ML-r2SCAN+U gives LaRuCrO₆ (space group P3̄1c) an electron effective mass mn* (density of states) of 4.9 m0.
ML-r2SCAN+rVV10 gives CsUH2Br8 (space group P-1) an electron effective mass mn* (density of states) of 13.1 m0.
ML-r2SCAN+U predicts that BiMn(GdO₃)₂ (space group P1̄) has an electron effective mass mn* (density of states) of 1.93 m0.
ML-DFT (r2SCAN) predicts that MgCd3C4O12 (space group P21) has an electron effective mass mn* (density of states) of 0.68 m0.
ML-DFT (r2SCAN) predicts that Sc₃VO₇ (space group C222₁) has an electron effective mass mn* (density of states) of 2.8 m0.
ML-r2SCAN+U+rVV10 gives Tl₂V₃Br₈ (space group Ama2) an electron effective mass mn* (density of states) of 5.2 m0.
ML-r2SCAN+rVV10 gives Cr2S2ICl (space group Pmm2) an electron effective mass mn* (density of states) of 2.9 m0.
ML-r2SCAN+U gives ZnMnGe₂O₆ (space group P1̄) an electron effective mass mn* (density of states) of 0.34 m0.
ML-DFT (r2SCAN) gives CaCuSbTe₃ (space group P2₁/m) an electron effective mass mn* (density of states) of 0.63 m0.
ML-r2SCAN+rVV10 gives KAgScBr₅ (space group C2/c) an electron effective mass mn* (density of states) of 3.1 m0.
ML-DFT (r2SCAN) predicts that Cs₃(BF₄)F₂ (space group Cmc2₁) has an electron effective mass mn* (density of states) of 0.53 m0.
ML-r2SCAN+U predicts that Co5CrO8 (space group C2/m) has an electron effective mass mn* (density of states) of 2.40 m0.